Neural-network predictions for materials that may not exist

formula	symmetry	system	method	remark	result
TbAs(100) [Fm-3m]/CaCN2(01-12) [R-3m] interface	-	-	ML-r2SCAN+rVV10	this method failed a lab check	work per unit area to separate the interface into two free surfaces 0.65 J m⁻²
Co–Hf–B glass (75 at.% Co, 10 at.% Hf and 15 at.% B)	-	-	ML-r2SCAN	a learned potential made the glass	mass density 9.64 g/cm^3
MgMn3Br8	R-3m, no. 166	-	ML-r2SCAN+U+rVV10	-	ΔEf -1.36 eV atom⁻¹
ZnGaAsS	R3m, no. 160	O replacing S, in the growth that favours it most	ML-r2SCAN with HSE06 band edges	further charges may be stable	ΔHf (EF = E_VBM + Eg/2) 0.89 eV
W2B(211) [I4/mcm]/MgNb2O6(010) [Pbcn]	-	-	ML-r2SCAN+rVV10 with HSE06 band edges	this method failed a lab check	electron barrier height 1.04 eV
amorphous Si0.44Lu0.36Hf0.2Ox	-	-	ML-r2SCAN+rVV10	a learned potential made the glass	mass density 6.19 g/cm^3
Er2PdAl3	R-3m, no. 166	-	ML-r2SCAN	4f levels left out	predicted bandgap energy 0.00 eV
La2Y2SiTe3	Cmmm, no. 65	-	ML-r2SCAN+rVV10	-	G 35.4 GPa
amorphous Y39Al37Hf24 oxynitride with 18% N	-	-	ML-r2SCAN+rVV10	a learned potential made the glass	Young modulus 132 GPa
B-terminated CuAl2-type W2B(001)–CuPd(110) interface	-	-	ML-r2SCAN+rVV10	this method failed a lab check	reversible work per unit area to separate the interface into two free surfaces 3.84 J m⁻²
amorphous LaBZnOx (La:B:Zn = 79:15:6)	-	-	ML-r2SCAN+rVV10	a learned potential made the glass	mass density 5.94 g/cm^3
Cu2CdSnS4	I-42m	Mg on Cu's site	ML-HSE06	further charges may be stable	transition level ε(1+/0) measured from the VBM 1.07 eV
ScAlN2(010) [Pmc21] [wurtzite (10-10)]/InI(010) [Cmcm]	-	-	ML-r2SCAN+rVV10 with HSE06 band edges	-	band offset VBM(ScAlN2) − VBM(InI) -1.27 eV
Ag2VO3F	C2/c, no. 15	missing O atom	ML-DD-RSH-CAM	further charges may be stable	transition level ε(1+/0) measured from the VBM 2.14 eV
amorphous TiHfOx (Ti:Hf = 75:25)	-	-	ML-r2SCAN+rVV10	a learned potential made the glass	mass density 5.44 g/cm^3
Sc5Ge2 (310)	C2/c, no. 15	-	ML-r2SCAN	-	workfunction 3.46 eV